README: all listed values are machine-learned estimates of what the stated method would give and should not be cited as calculations or measurements. Some random noise has been added.

Going by estimated r²SCAN+rVV10, the work of adhesion (energy per area to part the interface into relaxed surfaces, leaving the impurity where the energy is lower) for the Cr (110)-on-NaCl (001) (rock salt type) interface carrying an amount of S equivalent to 0.38 ML (remark: this method failed a lab check: a work of adhesion's change between two substrates) should be about 0.44 J/m^2.
For NiAl (110)/ZrC (001) (rock salt type) with P at a dose of 6.0e14 cm^-2 between film and substrate (remark: not checked against measurements), estimated r²SCAN gives the relaxed work of separation (cost per unit area of detaching the film, with the impurity on the more favourable face) as 1.11 J/m^2.
Note that the estimated r²SCAN relaxed work of separation (impurity left on the energetically preferred surface) for the CuAu (101)/TaSi<sub>2</sub> (11-21) (C40 type) boundary decorated with Mn impurities at 7.8e14 cm⁻² (remark: not checked against measurements) is 2.4 J/m^2.
Evaluating the relaxed work of adhesion for HfN (001) (rock salt type) covered first with Mn at 13.1 atoms per nm² and then with NiAl (110) (remark: this method has passed no lab check, and failed one on pairs that react) with estimated r²SCAN+rVV10 gives 4.4 J/m^2.
In this work, the work of adhesion (energy per area to part the interface into relaxed surfaces, leaving the impurity where the energy is lower) for Pb (111) on B-terminated TaB<sub>2</sub> (0001) (aluminium diboride type) with an amount of Cl equivalent to 1.00 ML between them (remark: not checked against measurements) at the estimated r²SCAN level is 0.1 J/m^2.
[estimated r²SCAN] The interfacial work of separation for the interface between CuAu (101) and TiSi (210) (FeB type) containing 0.14 ML of Cl (remark: not checked against measurements) is 0.8 J/m^2.
Using estimated r²SCAN, we find that the work of separation (relaxed separated slabs minus the joined interface, per unit area, with the impurity on its preferred side) for Ru (0001) deposited over 0.15 ML of N on HfO<sub>2</sub> (001) (baddeleyite structure) (remark: not checked against measurements) is 1.12 J/m^2.
For Rh (111) on SiO<sub>2</sub> (111) (α-cristobalite structure) with B at 1/2 monolayer coverage where the two meet (remark: this method failed a lab check: a work of adhesion's change between two substrates), the relaxed separation energy per unit area expected from estimated r²SCAN+rVV10 is 1.32 J/m^2.
The relaxed adhesion energy (work per area to split the interface, minimized over which surface keeps the impurity) obtained with estimated r²SCAN for the Ca (111)/N-terminated Ta<sub>2</sub>N (11-21) (ε-Fe2N type) interface after the addition of F at 5.9 atoms per nm² (remark: not checked against measurements) is 1.32 J/m^2.
Applied to W (110)/Ti<sub>2</sub>N (111) (anti-rutile type) with N impurities at 8.3e14 cm⁻² between film and substrate (remark: this method has passed no lab check, and failed one on pairs that react), estimated r²SCAN+rVV10 gives the work of separation after relaxation as 3.10 J/m^2.
For SrO-terminated SrTiO<sub>3</sub> (001) (cubic perovskite type) coated with Au (111), with 1.2e15 Al atoms per square centimetre at the boundary (remark: not checked against measurements), we find the estimated r²SCAN relaxed separation work to be 1.08 J/m^2.
With estimated r²SCAN+rVV10, the work of separation for CuAu (101) on TaB (111) (CrB type) with 1.2e15 atoms/cm² of C where the two meet (remark: this method has passed no lab check, and failed one on pairs that react) is 1.3 J/m^2.
